# Output of a DFT surrogate for real and hypothetical materials

crystal & symmetry & functional & predicted band gap Eg [eV] \\
\hline
Ba4AsCl5 & C2/m & ML-HSE06 & 2.2 \\